Estimates, from a fitted model

For each compound: ML-estimated melting point T_m [K]; ML-estimated thermal conductivity [W/(m K)]; ML-estimated Debye temperature [kelvin]; ML-estimated polycrystalline shear modulus [GPa]; ML-estimated formation enthalpy [eV per atom]
Na6Ca5Ag6Sn2As10: 1131, 1.01, 237, 25.7, -0.64
Nb2S5: 1345, 3.04, 293, 29.2, -1.0
La0.99B0.01Hg2: 1257, 10.3, 159, 23.9, -0.55
ZrFe2Si: 1938, 17.5, 547, 117, -0.52
SbSe: 886, 1.03, 191, 18.5, -0.23
Ga10Cl11: 419, 1.30, 178, 8.4, -1.0
Li0.8Pd0.2: 675, 66, 261, 10.3, -0.22
ZnCd4Sn2Ge2Te11: 897, 0.62, 164, 14.2, -0.34
Nd4SiO8: 2293, 1.84, 397, 57, -3.7
LaFe: 1125, 5.6, 187, 18.0, 0.02
KSeHfAs: 1625, 2.10, 241, 29.4, -1.3
Sc2Au0.15Cu0.85: 1221, 6.1, 304, 30.8, -0.31
RhSi2: 1582, 42.1, 391, 49.0, -0.50
Cs2GeAs4Se13: 717, 0.63, 147, 8.4, -0.37
Lu2MoO6 (space group P2/c): 1998, 2.74, 374, 64, -3.1
BeAl: 1250, 129, 701, 64, -0.02